# A fitted model's guesses (not first-principles results)

[ML-HSE06 + SOC] In0.4375Al0.5Ga0.0625P/Cd0.1875Mg0.8125S on GaAs(110) (remark: this method failed a lab check): electron barrier from the first layer into the second = 0.0 eV
[ML-HSE06 + SOC] Al0.3125Ga0.6875As0.875Sb0.125/In0.4375Al0.5625As0.4375P0.5625 (substrate: Ge(110)) (remark: this method failed a lab check): electron barrier from the first layer into the second = -0.1 eV
[ML-HSE06 + SOC] In0.1875Ga0.8125As0.6875Sb0.3125/Al0.4375Ga0.5625As0.0625Sb0.9375 (substrate: InP(001)) (remark: this method failed a lab check): electron barrier from the first layer into the second = 0.7 eV
[ML-HSE06 + SOC] AlP/In0.125Al0.4375Ga0.4375Sb (substrate: InAs(001)) (remark: this method failed a lab check): electron barrier from the first layer into the second = 0.9 eV
[ML-HSE06 + SOC] In0.5625Al0.4375As0.3125Sb0.6875/In0.125Al0.875Sb on In0.75Ga0.25Sb(001) (remark: this method failed a lab check): electron barrier from the first layer into the second = 0.6 eV
[ML-HSE06 + SOC] InAs0.9375Sb0.0625/AlSb on CdTe(001) (remark: this method failed a lab check): electron barrier from the first layer into the second = 1.4 eV
[ML-HSE06 + SOC] In0.9375Ga0.0625As0.9375Sb0.0625/CdS (substrate: Al0.1875Ga0.8125Sb(001)) (remark: this method failed a lab check): electron barrier from the first layer into the second = 0.4 eV
[ML-HSE06 + SOC] Si0.09375Ge0.90625/Hg0.5Zn0.5S (substrate: GaAs(001)) (remark: this method failed a lab check): electron barrier from the first layer into the second = -0.7 eV
[ML-HSE06 + SOC] Zn0.3125Cd0.6875Se/In0.0625Ga0.9375As0.5Sb0.5 on InP(110) (remark: this method failed a lab check): electron barrier from the first layer into the second = 0.3 eV
[ML-HSE06 + SOC] GaAs0.5Sb0.5/In0.25Al0.0625Ga0.6875As (substrate: GaAs(110)) (remark: this method failed a lab check): electron barrier from the first layer into the second = -0.2 eV
[ML-HSE06 + SOC] Hg0.0625Zn0.9375Se0.1875Te0.8125/Al0.25Ga0.75As0.5Sb0.5 (substrate: InP(001)) (remark: this method failed a lab check): electron barrier from the first layer into the second = -0.3 eV
[ML-HSE06 + SOC] In0.4375Ga0.5625As0.8125P0.1875/Al0.625Ga0.375As0.25Sb0.75 (substrate: InP(110)) (remark: this method failed a lab check): electron barrier from the first layer into the second = 0.8 eV
[ML-HSE06 + SOC] ZnTe/In0.1875Al0.8125N (substrate: Cd0.25Zn0.75O(0001)) (remark: this method failed a lab check): electron barrier from the first layer into the second = -0.4 eV
[ML-HSE06 + SOC] In0.1875Al0.8125As0.0625Sb0.9375/Al0.125Ga0.875As0.25Sb0.75 (substrate: Al0.0625Ga0.9375Sb(001)) (remark: this method failed a lab check): electron barrier from the first layer into the second = -0.7 eV
[ML-HSE06 + SOC] In0.125Al0.875As0.0625Sb0.9375/In0.1875Al0.25Ga0.5625Sb (substrate: InAs0.6875Sb0.3125(001)) (remark: this method failed a lab check): electron barrier from the first layer into the second = -0.4 eV
[ML-HSE06 + SOC] CdSe0.875Te0.125/Hg0.5Cd0.375Mg0.125S0.5625Te0.4375 (substrate: MgSe0.3125Te0.6875(001)) (remark: this method failed a lab check): electron barrier from the first layer into the second = -0.3 eV